Estimates for ideal, clean interfaces

We ran estimated r²SCAN+rVV10 on P41212 Ti5Si4(001) on P4/mmm TiAlN2(110) [rock salt (100)] and found that its W_sep is 2.47 J/m^2.
When hexagonal MoS₂ (0001) with a hexagonal Ti₃Al (202̄1) overlayer is calculated with estimated r²SCAN+rVV10 (remark: this method failed a lab check: work of separation), the W_sep is 1.94 J/m^2.
We ran estimated r²SCAN+rVV10 on cubic CaTe (100) with a cubic K₃AuO (100) overlayer and found that its W_sep is 0.35 J/m^2.
We ran estimated r²SCAN+rVV10 on TiN (001)/MoSi₂ (101) (remark: this method has passed no lab check, and failed one on pairs that react) and found that its W_sep is 1.89 J/m^2.
When P4mm BaTiO3(210) on I41/amd HfSiO4(110) is calculated with estimated r²SCAN+rVV10, the W_sep is 1.29 J/m^2.
When tetragonal Mo₅Si₃ (100) with a hexagonal MoC (112̄0) overlayer is calculated with estimated r²SCAN+rVV10, the W_sep is 4.33 J/m^2.
We ran estimated r²SCAN+rVV10 on cubic ErMg (111) with a hexagonal YCu₅ (112̄1) overlayer and found that its W_sep is 2.73 J/m^2.
When La (111)/TiSi (001) is calculated with estimated r²SCAN+rVV10 (remark: this method has passed no lab check, and failed one on pairs that react), the W_sep is 2.51 J/m^2.
When cubic CoSi (110) with a cubic LuRh₂ (110) overlayer is calculated with estimated r²SCAN+rVV10, the W_sep is 4.15 J/m^2.
We ran estimated r²SCAN+rVV10 on P3221 SiO2(10-11) on P213 OsSi(100) and found that its W_sep is 2.3 J/m^2.
We ran estimated r²SCAN+rVV10 on rhombohedral MgTiO₃ (011̄2) with a hexagonal NiAs (101̄0) overlayer (remark: this method failed a lab check: work of separation) and found that its W_sep is 0.59 J/m^2.
We ran estimated r²SCAN+rVV10 on cubic CsPbCl₃ (110) with a monoclinic Ca₃WO₆ (101̄) overlayer and found that its W_sep is 1.05 J/m^2.